Surrogate-model predictions

Formula & Symmetry & Case & Theory & Remark & Result \\
\hline
baddeleyite (zirconium dioxide) & - & (F_i–Zr_O) defect complex & surrogate hybrid DFT (HSE06) & shallow levels aren't counted & transition level above valence band (-1/-2) 4.99 eV \\
Si (silicon) & - & vanadium at an interstitial site neighboring Co at an interstitial site & estimated hybrid DFT (HSE06) & shallow levels aren't counted & transition level above valence band (+1/0) 0.75 eV \\
alpha-aluminum oxide & #167 & (Ga_O–B_Al) defect complex & estimated hybrid DFT (HSE06) & shallow levels aren't counted & transition level above valence band (+3/+1) 3.04 eV \\
GaN (gallium(III) nitride) & - & (V_Ga–Si_N) defect complex & ML-hybrid DFT (HSE06) & shallow levels aren't counted & transition level above valence band (0/-2) 2.44 eV \\
C (carbon) & #227 & (Sb_C–Ge_C) defect complex & ML-hybrid DFT (HSE06) & shallow levels aren't counted & transition level above valence band (+2/+1) 0.11 eV \\
ordered Hf0.5Zr0.5O2 & #7 & (N_O–Mg_Zr) defect complex, ordered arrangement of the alloy atoms & surrogate hybrid DFT (HSE06) & shallow levels aren't counted & transition level above valence band (-1/-3) 2.53 eV \\
molybdenite (molybdenum disulphide) & #194 & (V_S–Hf_Mo) defect complex & ML-predicted hybrid DFT (HSE06) & shallow levels aren't counted & transition level above valence band (0/-1) 0.11 eV \\
zinc-blende CdTe & F-43m & Br on Te's site next to interstitial Cd & ML-hybrid DFT (HSE06) & shallow levels aren't counted & transition level above valence band (+1/0) 1.51 eV \\
h-boron nitride & #194 & (Sr_B–Sc_B) defect complex & ML-hybrid DFT (HSE06) & shallow levels aren't counted & transition level above valence band (0/-1) 2.55 eV \\
m-hafnia & - & (Se_O–Mg_Hf) defect complex & ML-hybrid DFT (HSE06) & shallow levels aren't counted & transition level above valence band (+2/0) 2.1 eV \\
monoclinic gallium(III) oxide & - & (Mn_i–Li_i) defect complex & surrogate hybrid DFT (HSE06) & shallow levels aren't counted & transition level above valence band (+4/+3) 1.06 eV \\
β-silicon nitride & #176 & (Fe_i–O_N) defect complex & ML-predicted hybrid DFT (HSE06) & shallow levels aren't counted & transition level above valence band (-2/-3) 5.25 eV \\
α-SnO & P4/nmm & Al on Sn's site next to K on Sn's site & ML-hybrid DFT (HSE06) & shallow levels aren't counted & transition level above valence band (0/-2) 0.56 eV \\
zinc-blende GaP & F-43m & Li on Ga's site next to Re on Ga's site & ML-estimated hybrid DFT (HSE06) & shallow levels aren't counted & transition level above valence band (+1/0) 0.05 eV \\
rhombohedral perovskite LAO & - & (K_i–Mn_La) defect complex & ML-hybrid DFT (HSE06) & shallow levels aren't counted & transition level above valence band (+3/+2) 0.25 eV \\
AlN (aluminum nitride) & - & (Be_i–Sc_Al) defect complex & estimated hybrid DFT (HSE06) & shallow levels aren't counted & transition level above valence band (+2/0) 3.75 eV \\